Estimated by a model fitted to DFT

| crystal | symmetry | system | method | result |
|---|---|---|---|---|
| silicon | - | Ca on Si moving with a neighbouring V_Si carrying total charge -4 | estimated r2SCAN | migration energy 2.38 eV |
| Pt | Fm-3m | Pt-site Nb with an adjacent Pt vacancy, fcc | ML-r2SCAN | activation energy for migration 1.32 eV |
| InGaZnO4 | P2/m | mobile interstitial Ta [+3], ordered crystalline | ML-estimated r2SCAN | migration energy 1.17 eV |
| ZrSiO4 | I41/amd | Bi interstitial in charge state +1, zircon-type | surrogate HSE06 | rate-limiting migration barrier 0.37 eV |
| SiO2 | - | Al_i^-1, α-quartz | estimated HSE06 | migration enthalpy 1.42 eV |
| ZrO2 | - | K on interstitial sites [+1], tetragonal | estimated r2SCAN | migration energy 1.61 eV |
| Au | - | Pt_Au–V_Au pair, fcc | ML-r2SCAN | hopping barrier for long-range diffusion 1.08 eV |
| LiTaO3 | R3c | S(i) with charge 0, rhombohedral | ML-predicted HSE06 | hopping barrier for long-range diffusion 0.81 eV |
| rock-salt MgO | - | +1 state of P substituting O and migrating via a O vacancy | estimated r2SCAN | migration energy 3 eV |
| Ga2O3 | - | Pd_int^+2, β-phase | surrogate r2SCAN | kinetic barrier to long-range diffusion 0.84 eV |
| SiC | P63mc | Ni migration by the vacancy mechanism, 4H, on Si's site, paired with a vacancy of Si, charge +2 | estimated r2SCAN | migration barrier 5.08 eV |
| HfO2 | P21/c | diffusing W interstitials in the 0 charge state, monoclinic | estimated HSE06 | long-range migration barrier 2.95 eV |
| CdTe | F-43m | migration of interstitial Ar, zinc-blende, charge 0 | ML-estimated r2SCAN | hopping barrier for long-range diffusion 0.77 eV |
| GaAs | F-43m | migration of interstitial tantalum, zinc-blende, charge +2 | surrogate r2SCAN | migration energy 1.78 eV |
| TiO2 | I41/amd | interstitial As diffusion, anatase, charge +3 | surrogate HSE06 | long-range migration barrier 1.48 eV |
| hcp Ti | - | As(Ti) diffusing via V(Ti) | ML-estimated r2SCAN | migration energy 1.01 eV |
| GaP | - | interstitial As in the +1 charge state, zinc-blende | ML-estimated r2SCAN | migration enthalpy 0.63 eV |
| Y2O3 | Ia-3 | P migration by the interstitial mechanism, bixbyite, charge +5 | ML-r2SCAN | migration barrier 2.7 eV |
| GaSb | F-43m | iodine migration by the interstitial mechanism, zinc-blende, charge -1 | surrogate r2SCAN | migration barrier 1.02 eV |
| InGaAs2 | P-4m2 | Ru interstitial, q = +2, ordered zinc-blende | ML-estimated r2SCAN | hopping barrier for long-range diffusion 0.88 eV |
| SnO2 | P42/mnm | Cr in interstitial configuration [+1], rutile | ML-HSE06 | migration barrier 0.34 eV |
| Sc2O3 | Ia-3 | interstitial Mn diffusion, bixbyite, charge 0 | ML-r2SCAN | migration barrier 1.03 eV |
| C | Fd-3m | Zn migration by the interstitial mechanism, diamond-cubic, charge 0 | surrogate HSE06 | migration barrier 2.59 eV |
| GeO2 | P42/mnm | Sb migration by the interstitial mechanism, rutile, charge +5 | estimated r2SCAN | migration barrier 1.96 eV |
| TaN | - | Ta-site B with an adjacent Ta vacancy, WC-type | estimated r2SCAN | kinetic barrier to long-range diffusion 3.36 eV |
| cubic BN | - | Cr_i carrying total charge 0 | ML-r2SCAN | migration energy 2.36 eV |
| Cu2O | Pn-3m | +2 state of the interstitial Si atom, cuprite | ML-estimated r2SCAN | migration energy 0.7 eV |
| fluorite-type NiSi2 | - | Pt_Si–V_Si complex | estimated r2SCAN | migration barrier 1.9 eV |
| AlAs | F-43m | N_As–V_As pair carrying total charge +1, zinc-blende | ML-predicted r2SCAN | migration enthalpy 2.68 eV |
| Al2O3 | - | +1 state of Sb_i, corundum | ML-estimated r2SCAN | migration barrier 2.12 eV |
| ZnTe | - | +3 state of the B interstitial, zinc-blende | ML-predicted HSE06 | kinetic barrier to long-range diffusion 1.04 eV |
| Si3N4 | - | Sr in interstitial configuration with charge +2, β-phase | ML-r2SCAN | migration enthalpy 0.17 eV |